# Properties predicted by machine learning for possibly hypothetical materials

Within ML-r2SCAN+U+rVV10, S14H20TaN2O14 (P-1) is found to have a predicted least direct gap of 1.50 eV.

Within ML-HSE, NaVF6 (R-3m) is found to have a predicted least direct gap of 5.03 eV.

Within ML-r²SCAN, As4CuInO15Ta (P-1, triclinic) is found to have a predicted least direct gap of 1.75 eV.

Within ML-HSE, As32Be7CdHgSn16Zn7 (P21/c, monoclinic) is found to have a predicted least direct gap of 0.78 eV.

AlO3Tl (P63/mmc, hexagonal) was studied in ML-HSE, where its predicted least direct gap equals 2.59 eV.

Within ML-r2SCAN+U, BeMn2O6Pa (P1, triclinic) is found to have a predicted least direct gap of 1.05 eV.

Within ML-HSE, CuIn4O3(OH)9 (P1) is found to have a predicted least direct gap of 3.31 eV.

Br9Cu2KU (P-1, triclinic) was studied in ML-r2SCAN+U+rVV10, where its predicted least direct gap equals 0.76 eV.

CuMgO5V (P21/c, monoclinic) was studied in ML-r2SCAN+U+rVV10, where its predicted least direct gap equals 1.17 eV.

Within ML-r2SCAN+U+rVV10, Ag2CoI4 (I-42m) is found to have a predicted least direct gap of 2.19 eV.

AgCl2CuSr2Te2 (Cmc21, orthorhombic) was studied in ML-r²SCAN, where its predicted least direct gap equals 1.72 eV.

Br32OPb8Y6 (R-3, rhombohedral) was studied in ML-HSE, where its predicted least direct gap equals 4.11 eV.

SnGeO3 (C2/c) was studied in ML-r2SCAN+U, where its predicted least direct gap equals 2.21 eV.

Al2As4Ba3 (C2/c, monoclinic) was studied in ML-HSE, where its predicted least direct gap equals 1.68 eV.

Within ML-HSE, B8Br2Cl3H3O2 (P-1, triclinic) is found to have a predicted least direct gap of 4.92 eV.

dilanthanum tritelluride (P-4m2, tetragonal) was studied in ML-HSE, where its predicted least direct gap equals 0.92 eV.